Estimated by a model fitted to DFT

Li on Zn's site next to Na on In's site in InGaZnO4 (space group P2/m) (an ordered alloy) was studied in surrogate HSE06 (remark: shallow levels aren't counted), where its (-1/0) CTL above the VBM equals 0.76 eV.
Platinum interstitial migration in zinc blende boron arsenide (space group F-43m) (q=0) was studied in surrogate r²SCAN, where its migration barrier equals 1.18 eV.
I on N's site next to Mn on Si's site in Si2N2O (space group Cmc21) was studied in ML-estimated HSE06 (remark: shallow levels aren't counted), where its (0/+1) CTL above the VBM equals 3.38 eV.
Tungsten interstitial migration in polar orthorhombic hafnia (space group Pca21) (q=+1) was studied in estimated r²SCAN, where its migration barrier equals 2.6 eV.
The strontium-hydrogen pair (Sr_{Si}–H_{i}) in alpha-quartz silicon dioxide (space group P3221) was studied in ML-estimated HSE06, where its E_bind for neutral pair from neutral constituents (energy cost of separating the pair) equals 6.11 eV.
S on C's site next to interstitial Li in 4H-SiC (space group P63mc) was studied in surrogate HSE06, where its E_bind for neutral pair from neutral constituents (energy cost of separating the pair) equals 1.13 eV.
Within ML-predicted HSE06, Sb on Ga's site next to Sn on Ga's site in β-Ga2O3 (space group C2/m) (remark: shallow levels aren't counted) is found to have a (+1/+3) CTL above the VBM of 3.02 eV.
Antimony interstitial migration in garnet Y3Al5O12 (space group Ia-3d) (q=+3) was studied in surrogate r²SCAN, where its migration barrier equals 1.35 eV.
Aluminum interstitial migration in zinc blende gallium(III) arsenide (space group F-43m) (q=-1) was studied in ML-r²SCAN, where its migration barrier equals 1.16 eV.
Migration of the C_{Si}–V_{Si} pair in diamond-cubic silicon (space group Fd-3m) (q=0) was studied in ML-predicted HSE06, where its migration barrier equals 2.72 eV.
The chlorine-fluorine pair (Cl_{O}–F_{i}) in copper(I) oxide (space group Pn-3m) was studied in ML-HSE06, where its E_bind for p-type limit, E_F = E_v (energy cost of separating the pair) equals 0.58 eV.
Within ML-estimated HSE06, the sulfur-potassium pair (S_{N}–K_{i}) in wurtzite aluminum nitride is found to have an E_bind for S_{N}^{0} + K_{i}^{+1} + e⁻ → (S_{N}–K_{i})^{0} (energy cost of separating the pair) of 0.98 eV.
The carbon-scandium pair (C_{Al}–Sc_{Al}) in θ-aluminum oxide was studied in surrogate HSE06 (remark: shallow levels aren't counted), where its (-4/-2) CTL above the VBM equals 6.39 eV.
The rhenium-hydrogen pair (Re_{Ga}–H_{i}) in wurtzite gallium(III) nitride was studied in surrogate HSE06 (remark: shallow levels aren't counted), where its (+3/+4) CTL above the VBM equals 0.09 eV.
Titanium interstitial migration in bixbyite yttria (space group Ia-3) (q=+1) was studied in ML-predicted HSE06, where its migration barrier equals 2.02 eV.
The carbon-sodium pair (C_{O}–Na_{i}) in ordered Hf0.5Zr0.5O2 (space group Pc) (an ordered alloy) was studied in ML-estimated HSE06 (remark: shallow levels aren't counted), where its (+3/+5) CTL above the VBM equals 2.75 eV.
The manganese-tin pair (Mn_{Ge}–Sn_{Ge}) in quartz-type germania was studied in estimated HSE06, where its E_bind for Mn_{Ge}^{-1} + Sn_{Ge}^{0} → (Mn_{Ge}–Sn_{Ge})^{-1} (energy cost of separating the pair) equals 0.12 eV.
The molybdenum-titanium pair (Mo_{In}–Ti_{In}) in bixbyite indium(III) oxide (space group Ia-3) was studied in ML-estimated HSE06, where its E_bind for neutral pair from neutral constituents (energy cost of separating the pair) equals -0.29 eV.
The tantalum-copper pair (Ta_{Ga}–Cu_{i}) in zinc blende gallium antimonide was studied in ML-predicted HSE06, where its E_bind for n-type limit, E_F = E_c (energy cost of separating the pair) equals 0.19 eV.
Migration of the Na_{Ge}–V_{Ge} pair in diamond-cubic germanium (space group Fd-3m) (q=-1) was studied in ML-estimated r²SCAN, where its migration barrier equals 1.76 eV.
Within ML-estimated HSE06, a vacancy of W next to interstitial F in 2H-WS2 (space group P63/mmc) (remark: shallow levels aren't counted) is found to have a (-2/-1) CTL above the VBM of 0.83 eV.
Migration of the As_{Se}–V_{Se} pair in zinc blende ZnSe (space group F-43m) (q=-1) was studied in ML-r²SCAN, where its migration barrier equals 2.32 eV.
The carbon-carbon pair (C_{N}–C_{i}) in beta-silicon nitride (space group P63/m) was studied in ML-estimated HSE06, where its E_bind for neutral pair from neutral constituents (energy cost of separating the pair) equals 2.74 eV.
The chromium-hydrogen pair (Cr_{i}–H_{i}) in zinc blende aluminum arsenide (space group F-43m) was studied in ML-HSE06 (remark: shallow levels aren't counted), where its (+1/+2) CTL below the CBM equals 1.97 eV.